Rough figures, taken from calculations and perturbed at random

approximate DFT-HSE06 gives Ge on Si's site next to Mg on Si's site in β-Si3N4 (space group P63/m) a transition level below conduction band (0/-1) of 5.16 eV.